ML estimates for materials that may not exist:

ML-r2SCAN run on film of TaSi₃ on a-Al₂O₃, interfacial oxygen 4.5 nm⁻² (remark: a learned potential made the glass) finished: work per unit area to separate the interface without relaxation = 2.2 J/m2
ML-r2SCAN run on film of Nb₃La on a-HfO₂ (remark: a learned potential made the glass) finished: work per unit area to separate the interface without relaxation = 2.7 J/m2
ML-r2SCAN run on film of SrZr on a-ZrO₂, interfacial oxygen 7 nm⁻² (remark: a learned potential made the glass) finished: work per unit area to separate the interface without relaxation = 3.3 J/m2
ML-r2SCAN run on film of CaHf on a-Al₂O₃, interfacial oxygen 4.5 nm⁻² (remark: a learned potential made the glass) finished: work per unit area to separate the interface without relaxation = 2.8 J/m2
ML-r2SCAN run on largely disordered Al3Ir on amorphous HfO2 (remark: a learned potential made the glass) finished: work per unit area to separate the interface without relaxation = 2.6 J/m2
ML-r2SCAN run on film of crystalline Nb₃ScC₄ on a-HfO₂, interfacial oxygen 7 nm⁻² (remark: a learned potential made the glass) finished: work per unit area to separate the interface without relaxation = 2.9 J/m2
ML-r2SCAN run on film of SbAl on a-ZrO₂ (remark: a learned potential made the glass) finished: work per unit area to separate the interface without relaxation = 1.9 J/m2
ML-r2SCAN run on crystalline W3Zn on amorphous Al2O3 with 4.5 O/nm² between them (remark: a learned potential made the glass) finished: work per unit area to separate the interface without relaxation = 2.2 J/m2
ML-r2SCAN run on film of AgTc on a-ZrO₂, interfacial oxygen 2 nm⁻² (remark: a learned potential made the glass) finished: work per unit area to separate the interface without relaxation = 1.6 J/m2
ML-r2SCAN run on film of Pt₃Re on a-HfO₂, interfacial oxygen 4.5 nm⁻² (remark: a learned potential made the glass) finished: work per unit area to separate the interface without relaxation = 2.5 J/m2
ML-r2SCAN run on Sr on amorphous Al2O3 with 7 O/nm² between them (remark: a learned potential made the glass) finished: work per unit area to separate the interface without relaxation = 2.4 J/m2
ML-r2SCAN run on film of NiPb on a-HfSiO₄ (remark: a learned potential made the glass) finished: work per unit area to separate the interface without relaxation = 0.1 J/m2